Surrogate-model predictions for real and hypothetical materials:

Calculations on a (100) slab of Ga2CoCuPt4 [I4/mmm, no. 139] with ML-PBEsol yield a work function of 4.95 eV.
Calculations on the a-Mg0.5Zr0.5O1.09N0.27/4H-SiC heterojunction with ML-r2SCAN with hybrid band edges (remark: a learned potential made the glass; this method failed a lab check) yield an electron barrier of 0.07 eV.
Calculations on SrSi on BAs(001) with ML-r2SCAN with HSE06 band edges (remark: this method failed a lab check) yield an electron barrier of 1.25 eV.
With ML-PBEsol+U, we obtain for Cr2InF8 [C2/m, no. 12] (remark: without LO-TO splitting) a top optical phonon of 583 cm⁻¹.
Calculations on a-Ta2O5–BaO–TiO2–Bi2O3 (48.1 mol% Ta2O5, 32.1 mol% BaO, 15.3 mol% TiO2, 4.6 mol% Bi2O3) with ML-r2SCAN+rVV10 (remark: a learned potential made the glass) yield a density of 7.02 g/cm³.
With ML-r2SCAN+U, we obtain for Sr3TaNiSbO9 [P-1, no. 2] a hole mass of 2.21 m_e.
Calculations on amorphous Al48Si46La6 oxide with ML-r²SCAN (remark: a learned potential made the glass) yield a formation energy of -3.06 eV/atom.
Calculations on the In0.3125Ga0.6875As/Al0.0625Ga0.9375Sb interface grown on InP(001) with ML-HSE06 + spin-orbit coupling (remark: this method failed a lab check) yield an electron barrier from the first layer into the second of 0.82 eV.
Calculations on V migration by the vacancy mechanism in V15Sn2Ge [Cmmm] (path: the easiest) with ML-r2SCAN on a learned potential's paths yield a migration barrier of 0.68 eV.
With ML-r2SCAN+rVV10, we obtain for the ZnGeP2(100)/Ga2AsP(100) [zincblende (110)] interface (remark: this method failed a lab check) a work of separation of 1.21 J/m².
Calculations on the MgSe/Al0.25Ga0.75P0.25Sb0.75 interface grown on Zn0.375Mg0.625Se(001) with ML-HSE06 + spin-orbit coupling (remark: this method failed a lab check) yield an electron barrier from the first layer into the second of -0.03 eV.
With ML-HSE06, we obtain for Ca3PbSe4 [I-43m, no. 217] an estimated band gap of 2.73 eV.
With ML-r2SCAN with hybrid band edges, we obtain for the a-P0.9Sc0.1O2.4/GaN heterojunction (remark: a learned potential made the glass; this method failed a lab check) an electron barrier of 4.89 eV.
With ML-r2SCAN+rVV10, we obtain for KY2InSe4 [C2/c, no. 15] a hole mass of 0.59 m_e.
With ML-r2SCAN with HSE06 band edges, we obtain for MgY on AlSb(001) (remark: this method failed a lab check) an electron barrier of 0.61 eV.
Calculations on the β-In0.25Ga1.75O3/β-Al0.25In0.5Ga1.25O3 interface grown on β-AlGaO3(−201) with an ML model of a dielectric-dependent hybrid + spin-orbit coupling (remark: this method failed a lab check) yield a hole barrier from the first layer into the second of -0.25 eV.